Learned estimates of DFT results for known or invented materials (not simulated directly)

With ML-DFT (r2SCAN), we obtain for Al₆₂Si₁₄B₂₄ metallic glass (at.%) (remark: a learned potential made the glass; the modulus is about 15% above a fully relaxed glass's) an E of 108 GPa.
With ML-DFT (r2SCAN), we obtain for trigonal F6 Hg2 Pb1 [P-31m] a hole effective mass mp* of 1.54 m_0.
With ML-r²SCAN+rVV10, we obtain for AcSb2Se [Cm] a predicted band gap of 0.00 eV.
Calculations on hexagonal C6 Cl1 Cs1 La2 N6 O6 [P6₃/m] with ML-DFT (r2SCAN) yield a modulus of elasticity in shear of 25.6 GPa.
Calculations on a film of LaPt₅ on BP (110) with ML-r²SCAN with HSE06 band edges (remark: this method failed a lab check) yield a Schottky barrier to the conduction band of 1.38 eV.
With ML-DFT (r2SCAN), we obtain for rhombohedral Ba2 Nb1 O14 Re2 V1 [R3] a conduction-band effective mass of 8.6 m_0.
Calculations on amorphous S28Ge15Sb7Te43Se7 with ML-hybrid DFT (HSE06) (remark: a learned potential made the glass) yield a predicted bandgap energy with band tails omitted of 1.68 eV.
Calculations on single-layer WS₂ in contact with VN (100) with ML-r²SCAN+rVV10 yield a work per unit area to rigidly separate the interface of 0.57 J m-2.